ML-DFT (r2SCAN) predicts that In4Ag3Au2 (space group P6_3/mmc) has an imaginary part of the interband dielectric function at 0.5 eV of 127. ML-r2SCAN + SOC gives RhSnS (space group Pca2_1) a spin splitting Δ_CB of 15.1 meV. ML-DFT (r2SCAN) gives Sc2PtZn (space group Fm-3m) an elastic constant C12 of 93 GPa. ML-DFT (r2SCAN) predicts that La2PdIr3Ga4 (space group P-4m2) has a V/N of 19.0 A^3/atom.